Estimates, from a fitted model

# ML-estimated elastic constant C11 [GPa]; ML-estimated Debye temperature [kelvin]
Al1 Ru2 Sc1: 279, 412
Nb1 V1 W1: 334, 324
Al1 Cr3: 244, 585
Ti3P4: 218, 541
Cu1 I8 Sr3: 31.2, 128
Au4 Pt1: 232, 180
SmFe10.24Mo1.76: 204, 372
Sn0.98Ni0.02: 75, 197